# Values estimated by a neural network for materials that may not exist (not first-principles results)

With ML-r²SCAN+rVV10, we obtain for WSi2(110) deposited on ZnWO4(010) (remark: this method failed a lab check) a work of interfacial separation of 1.14 J m-2.
Calculations on Fm-3m MgS(100) on I4/mmm Sr2ZnN2(001) with ML-r²SCAN+rVV10 (remark: this method failed a lab check) yield a work of interfacial separation of 0.80 J m-2.
Calculations on P4/nmm LaOBr(001) on I41/a CaMoO4(001) with ML-r²SCAN+rVV10 (remark: this method failed a lab check) yield a work of interfacial separation of 0.51 J m-2.
Calculations on Li(100) deposited on hexagonal Co(0001) with ML-r²SCAN+rVV10 (remark: this method failed a lab check) yield a work of interfacial separation of 2.15 J m-2.